Approximate values from a learned model.

Formula  Symmetry  System  Method  Remark  Result
Mg in Cu at 600 K  -  -  ML-DFT-r2SCAN  -  free energy of segregation to grain boundaries -0.46 eV
1L PtTe2 contacted by Cu3Au(111)  -  -  ML-r²SCAN+rVV10 with HSE06 band edges  this method failed a lab check  electron barrier 0.79 eV
CuInCr4S8  F-43m  -  ML-DFT-r2SCAN  -  formation energy -0.97 eV/atom
(101)-oriented SiOS surface  C222_1  from the bulk band edges  ML-DFT-r2SCAN  -  ionization potential 7.81 eV